A fitted model's guesses for known or invented materials:

We ran ML-r²SCAN shifted to the HSE06 gap on Ba3SrCN4 (P-1, No. 2) and found that its limiting efficiency of a 0.5-micrometre-thick solar cell based on the direct absorption spectrum is 17.2 %.

When C6H8FeKF3O10 (P2/c) is calculated with ML-r²SCAN+U+rVV10 shifted to the HSE06 gap, the limiting efficiency of a 0.5-micrometre-thick solar cell based on the direct absorption spectrum is 0.6 %.

We ran ML-r²SCAN shifted to the HSE06 gap on Ag3SbS4 (P4122, No. 91) and found that its limiting efficiency of a 0.5-micrometre-thick solar cell based on the direct absorption spectrum is 28.2 %.

When B6H17Ag2N3O5S2 (P21, No. 4) is calculated with ML-r²SCAN+rVV10 shifted to the HSE06 gap, the limiting efficiency of a 0.5-micrometre-thick solar cell based on the direct absorption spectrum is 0.0 %.

When HgZnS2 (P-4m2, No. 115) is calculated with ML-r²SCAN shifted to the HSE06 gap, the limiting efficiency of a 0.5-micrometre-thick solar cell based on the direct absorption spectrum is 29.3 %.

When Mg6TaGa6P2N15 (P1) is calculated with ML-r²SCAN+rVV10 shifted to the HSE06 gap, the limiting efficiency of a 0.5-micrometre-thick solar cell based on the direct absorption spectrum is 0.2 %.

When U3K4Si4O17 (C2/m, No. 12) is calculated with ML-r²SCAN+U shifted to the HSE06 gap, the limiting efficiency of a 0.5-micrometre-thick solar cell based on the direct absorption spectrum is 5.9 %.

We ran ML-r²SCAN shifted to the HSE06 gap on Zr15YO12N13 (R3, No. 146) and found that its limiting efficiency of a 0.5-micrometre-thick solar cell based on the direct absorption spectrum is 0.8 %.